Properties predicted by machine learning for possibly hypothetical materials (not simulated directly)

[ML-HSE06+SOC] In0.375Al0.625As0.25P0.75/Al0.0625Ga0.9375As heterojunction, pseudomorphic on GaAs(001) (remark: this method failed a lab check): electron barrier from the first layer into the second = -0.09 eV